A fitted model's guesses for known or invented materials

[ML-r2SCAN+U] CaCoF5 (space group C2/m): energy separation to the next conduction band of the same spin = 0.04 eV
[ML-r2SCAN+rVV10] C28H28MnN6O12 (space group P-1): energy separation to the next conduction band of the same spin = 0.12 eV
[ML-r2SCAN+U] MoY₂Sr₃O₉ (space group P3̄m1, #164): energy separation to the next conduction band of the same spin = 0.05 eV
[ML-r2SCAN+rVV10] C₂₂H₁₈CuN₁₀O₁₄Se₄ (space group P1̄, #2): energy separation to the next conduction band of the same spin = 0.22 eV